formula & symmetry & functional & formation energy [eV per atom] \\
\hline
Be1 Cd1 Te2 & I-42d & ML-HSEsol & -0.5 \\
Co1 Ga2 Sc3 & P4/mmm & ML-r2SCAN meta-GGA & -0.6 \\
Al1 Cu3 O6 & Pmmn & ML-r2SCAN meta-GGA & -1.2 \\
TlYAuCl6 & P312 & ML-r2SCAN+U+rVV10 & -1.5 \\